Estimates, from a fitted model

Columns: ML-estimated linear thermal expansion coefficient [ppm/°C]; ML-estimated bulk modulus [GPa]; ML-estimated formation enthalpy [eV per atom]; ML-estimated thermal conductivity [W/(m K)]; ML-estimated highest zone-centre phonon frequency [cm⁻¹]
cubic Mn0.15Cu0.85O (space group Fm-3m) = 7.4, 130, -1.0, 3.9, 610
Ga4N3S = 5.2, 140, -0.77, 25, 660
Pb0.92Cd0.08Te = 21, 41, -0.37, 1.4, 41
CsGeAs2O7F (space group P21) = 13, 41, -1.8, 2.1, 990
cubic KTa0.6Nb0.4O3 (space group Pm-3m) = 7.4, 180, -2.9, 9, 610
Ga0.47Fe1.53O3 = 10, 210, -1.8, 8, 710
Na3VCO8 = 28, 35, -1.8, 1.6, 1400
VB0.144C0.816 = 8, 270, -0.59, 27, 820
HoSbS3 = 13, 45, -1.3, 1.0, 330
Na3Fe0.5Ga0.5P2O8 = 15, 70, -2.4, 2.5, 1200
Hf(TeO3)2 = 11, 34, -2.0, 1.8, 870
CoAl2Te4 = 10, 34, -0.49, 2.7, 350
Gd3Al5 = 13, 72, -0.54, 12, 300
B0.95Tl0.05N = 5.0, 140, -1.2, 33, 1500
Li3HS2O8 = 26, 32, -1.9, 1.7, 1900
Hf2CdC = 7.8, 140, -0.67, 30, 550